Estimates for ideal, clean interfaces

1. Pnma IrSi(101) on Pmmn TaNi3(001): surrogate r2SCAN+rVV10 interfacial work of separation 4.1 J m-2
2. cubic TiC(100)/tetragonal ZnGeP2(110) stack: surrogate r2SCAN+rVV10 (remark: this method failed a lab check: work of separation) interfacial work of separation 1.1 J m-2
3. I-43d Y2C3(100) on P-4m2 AlGaAs2(112) [zincblende (110)]: surrogate r2SCAN+rVV10 (remark: this method failed a lab check: work of separation) interfacial work of separation 1.4 J m-2
4. Ca(111) on Y2Si2O7(110) (thortveitite structure): surrogate r2SCAN+rVV10 (remark: this method failed a lab check: a work of adhesion's change between two substrates) interfacial work of separation 1.2 J m-2